Predictions of a model fitted to DFT for materials that may not exist (not simulated directly):

We ran an ML model of a learned potential on glassy Ge₀.₀₇Si₀.₂₄As₀.₂₈Te₀.₃₁S₀.₁ and found that its density is 4.15 g/cm³.